| crystal | symmetry | functional | average LTC at 300 K excluding isotope scattering, from r2SCAN Boltzmann transport calculations [W/m·K] |
|---|---|---|---|
| orthorhombic MgSn2O5 | Cmcm, No. 63 | ML-DFT (r2SCAN) | 10.6 |